Nb3CdGa2 (01-14) surface in P-3m1, no. 164 | ML-DFT (r2SCAN) | surface energy σ: 1.7 J m⁻²
α-gadolinium molybdate (100) surface | ML-DFT (r2SCAN) | surface energy σ: 0.5 J m⁻²